Estimated by a model fitted to DFT

Compound  Symmetry  Case  Method  Result
zinc-blende GaAs  -  Li interstitial next to an extra Cl atom between lattice sites  ML-HSE06  association energy for Cl_i(+1) + Li_i(+1) → Cl_i–Li_i(+2) 0.01 eV
β-Si3N4  -  first-neighbour pair formed by substitutional Nb on the Si site and the Hf_Si substitutional defect  ML-estimated HSE06  complex binding energy, Hf_Si(0) + Nb_Si(+1) → Hf_Si–Nb_Si(+1) 0.21 eV
monoclinic ZrO2  -  Li_Zr-P_Zr pair  ML-predicted HSE06  complex binding energy, Li_Zr(-3) + P_Zr(-1) → Li_Zr–P_Zr(-4) 0.17 eV
quartz (SiO2)  P3221  first-neighbour pair formed by F substituting for O and P on the O sublattice  ML-estimated HSE06  binding energy of the pair in charge state +2 -0.31 eV